A fitted model's guesses for materials that may not exist (not calculations):

Ag2CdSiTe4 (Pmn21) was studied in ML-r²SCAN, where its ΔEf equals -0.22 eV per atom.
Within ML-r²SCAN, La₂MgNi (P4/mmm, no. 123) is found to have a ΔEf of -0.13 eV per atom.